Within ML-DFT-r2SCAN, Ca6RuIn5 (Cmmm) is found to have an incompressibility of 40.8 GPa. CsYGeS4 (P21) was studied in ML-r2SCAN+rVV10, where its incompressibility equals 25.8 GPa. Within ML-DFT-r2SCAN, P₄Se₅ (Pna2₁) is found to have an incompressibility of 9.2 GPa. Zr₈K₃O₈N₄ (P3̄m1) was studied in ML-DFT-r2SCAN, where its incompressibility equals 130 GPa. BiZr₆P (I4̄) was studied in ML-DFT-r2SCAN, where its incompressibility equals 113 GPa. Within ML-r2SCAN+rVV10, Mg₂SiTe₄ (P4̄2m) is found to have an incompressibility of 29.0 GPa. Within ML-DFT-r2SCAN, TcCo₃FeV₄Ti₃ (Cmmm) is found to have an incompressibility of 179 GPa. Na3LiSb4Te8 (P3m1) was studied in ML-DFT-r2SCAN, where its incompressibility equals 27.9 GPa.